Output of a DFT surrogate for materials that may not exist (not calculations).

With ML-r2SCAN+rVV10, we obtain for Y₆SnTe₂Se₃ (C2/m) a bulk over shear modulus of 1.77.
With ML-r2SCAN, we obtain for CrNiLaIr (Pmm2) a bulk over shear modulus of 3.07.
With ML-r2SCAN, we obtain for Ca2NiRh4As3 (P-4m2) a bulk over shear modulus of 3.18.
With ML-r2SCAN, we obtain for NdOsSb (P63mc) a bulk over shear modulus of 2.86.
Calculations on MgTaO₃F (P-1) with ML-r2SCAN yield a bulk over shear modulus of 2.34.
Calculations on ScAgSn (Ima2) with ML-r2SCAN yield a bulk over shear modulus of 2.14.
With ML-r2SCAN, we obtain for Nd₂TmAlCo₅B₆ (Pmmn) a bulk over shear modulus of 1.52.
With ML-r2SCAN, we obtain for ZrTi₃Ni₂ (Fmm2) a bulk over shear modulus of 4.69.
Calculations on SrAlAs (Pnma) with ML-r2SCAN yield a bulk over shear modulus of 1.47.
Calculations on SnGeAsP (P3m1) with ML-r2SCAN+rVV10 yield a bulk over shear modulus of 1.49.
With ML-r2SCAN, we obtain for InPd₇Zn₂ (I4/mmm) a bulk over shear modulus of 3.29.
With ML-r2SCAN, we obtain for HfNi₄Cr₅ (P4/m) a bulk over shear modulus of 1.69.
Calculations on Hf₃Cu₂Sn (P4/nmm) with ML-r2SCAN yield a bulk over shear modulus of 2.69.
Calculations on Ba₃ZnInSn₂ (P-6m2) with ML-r2SCAN yield a bulk over shear modulus of 1.66.
With ML-r2SCAN, we obtain for NdCo3B (P4mm) a bulk over shear modulus of 2.21.
Calculations on Mg₃RhGa (Pmmn) with ML-r2SCAN yield a bulk over shear modulus of 2.78.
With ML-r2SCAN, we obtain for Ta₁₈V₃C₁₄ (R-3m) a bulk over shear modulus of 1.60.
Calculations on ZnBe₂S₃ (Cc) with ML-r2SCAN yield a bulk over shear modulus of 1.65.
With ML-r2SCAN, we obtain for Sc₃Zn₃Si₂Te (Pc) a bulk over shear modulus of 1.71.
With ML-r2SCAN, we obtain for Ru₂W₅V (I4/mmm) a bulk over shear modulus of 2.33.
Calculations on V₂S₂O₁₁ (C2) with ML-r2SCAN+rVV10 yield a bulk over shear modulus of 1.60.
Calculations on Ca₃AsC (Cmcm) with ML-r2SCAN yield a bulk over shear modulus of 1.67.
Calculations on RuICl₃O₂F₃ (P2/c) with ML-r2SCAN+rVV10 yield a bulk over shear modulus of 2.16.
With ML-r2SCAN, we obtain for V₆Ni₇Sn₁₆ (Fm-3m) a bulk over shear modulus of 1.96.